A fitted model's guesses for real and hypothetical materials.

When an amorphous SiO2–HfO2 dielectric stack incorporating a layer of Ti–Rb–O with cation fractions of 75% Ti and 25% Rb is calculated with ML-r²SCAN (remark: a learned potential made the glass; this method failed a lab check; the HfO2 is largely crystalline), the Vth change is -0.69 V.
We ran ML-r²SCAN on an amorphous SiO2–HfO2 dielectric stack incorporating a layer of Y–In–O with cation fractions of 75% Y and 25% In (remark: a learned potential made the glass; this method failed a lab check; the HfO2 is largely crystalline) and found that its Vth change is -0.33 V.
We ran ML-r²SCAN on an amorphous SiO2–HfO2 dielectric stack incorporating a layer of Y–Al–O with cation fractions of 75% Y and 25% Al (remark: a learned potential made the glass; this method failed a lab check; the HfO2 is largely crystalline) and found that its Vth change is -0.29 V.
When an amorphous SiO2–HfO2 dielectric stack incorporating a layer of Dy–V–O with cation fractions of 50% Dy and 50% V is calculated with ML-r²SCAN (remark: a learned potential made the glass; this method failed a lab check; the HfO2 is largely crystalline), the Vth change is -0.22 V.
We ran ML-r²SCAN on an amorphous SiO2–HfO2 dielectric stack incorporating a layer of In–C–O with cation fractions of 75% In and 25% C (remark: a learned potential made the glass; this method failed a lab check; the HfO2 is largely crystalline) and found that its Vth change is -0.16 V.
We ran ML-r²SCAN on an amorphous SiO2–HfO2 dielectric stack incorporating a layer of Sr–Tc–O with cation fractions of 75% Sr and 25% Tc (remark: a learned potential made the glass; this method failed a lab check; the HfO2 is largely crystalline) and found that its Vth change is -0.87 V.
We ran ML-r²SCAN on an amorphous SiO2–HfO2 dielectric stack incorporating a layer of Sr–W–O with cation fractions of 50% Sr and 50% W (remark: a learned potential made the glass; this method failed a lab check; the HfO2 is largely crystalline) and found that its Vth change is -0.66 V.
When an amorphous SiO2–HfO2 dielectric stack incorporating a layer of Ti–Ce–O with cation fractions of 75% Ti and 25% Ce is calculated with ML-r²SCAN (remark: a learned potential made the glass; this method failed a lab check; the HfO2 is largely crystalline), the Vth change is -0.30 V.
When an amorphous SiO2–HfO2 dielectric stack incorporating a layer of Ce–Te–O with cation fractions of 50% Ce and 50% Te is calculated with ML-r²SCAN (remark: a learned potential made the glass; this method failed a lab check; the HfO2 is largely crystalline), the Vth change is -0.63 V.
When an amorphous SiO2–HfO2 dielectric stack incorporating a layer of Lu–Na–O with cation fractions of 75% Lu and 25% Na is calculated with ML-r²SCAN (remark: a learned potential made the glass; this method failed a lab check; the HfO2 is largely crystalline), the Vth change is -0.69 V.
When the a-SiO2/a-HfO2 interface with PmO_x interlayer is calculated with ML-r²SCAN (remark: a learned potential made the glass; this method failed a lab check; the HfO2 is largely crystalline), the Vth change is -0.55 V.
We ran ML-r²SCAN on amorphous SiO2/HfO2 with an oxide layer of Sn, at 10.9×10¹⁴ cations/cm² (remark: a learned potential made the glass; this method failed a lab check; the HfO2 is largely crystalline) and found that its Vth change is -0.02 V.